A fitted model's guesses for possibly hypothetical materials

- Sr2Ba4P3Cl3 (P1): ML-r2SCAN and r2SCAN+rVV10 static dielectric constant 13.3
- H2CrTcO6 (Fm-3m): ML-r2SCAN+U, with HSE06's ε∞ static dielectric constant 20.1
- RbSbSe2 (P-1): ML-r2SCAN and r2SCAN+rVV10 static dielectric constant 16.5
- CaSn3Se4 (R3): ML-r2SCANh static dielectric constant 38.2
- AsS (Cmc21): ML-r2SCAN and r2SCAN+rVV10 static dielectric constant 7.5
- Ba4HgSe5 (I-4m2): ML-r2SCAN and r2SCAN+rVV10 static dielectric constant 15.6
- IrSc6O12 (R-3): ML-PBEsol+U static dielectric constant 27.6
- MgBe4C5N10 (P42/mmc): ML-r2SCANh static dielectric constant 5.59
- LuCa2AsO6 (P21/c): ML-DFT (r2SCAN) static dielectric constant 17.6
- Nb7TiEu7O30 (C2): ML-r2SCAN and HSE06 static dielectric constant 30.5
- ZnTiO3 (zinc metatitanate) (R3c): ML-r2SCANh static dielectric constant 33.3
- KCaAl2F9 (C2221): ML-DFT (r2SCAN) static dielectric constant 6.54
- ZrZn3Ge2N6 (Cmc21): ML-r2SCANh static dielectric constant 12.0
- In2Cs3As3 (C2/m): ML-r2SCAN and r2SCAN+rVV10 static dielectric constant 13.5
- Mn10Ti2Si4O23 (Pca21): ML-r2SCAN+U and HSE06 static dielectric constant 12.5
- AlBeBO4 (Pc): ML-DFT (r2SCAN) static dielectric constant 6.45
- Cd3MnTe4 (P-43m): ML-r2SCAN and r2SCAN+rVV10 static dielectric constant 10.1
- AlSb (aluminium antimonide) (R-3): ML-DFT (r2SCAN) static dielectric constant 11.1
- Ti3Mg2O8 (C2/m): ML-DFT (r2SCAN) static dielectric constant 45.8
- Ca3CoNiB2P2O13 (P21/c): ML-r2SCAN+U and HSE06 static dielectric constant 8.3
- Ba2Mn3NiF14 (R-3): ML-r2SCAN+U and HSE06 static dielectric constant 8.6
- TiGa2MnO6 (R3): ML-r2SCAN+U and HSE06 static dielectric constant 20.5
- NiPb3As2O9 (P63/mmc): ML-r2SCAN+U and HSE06 static dielectric constant 34.5
- AmBaK6GeO9 (R-3): ML-r2SCANh static dielectric constant 11.1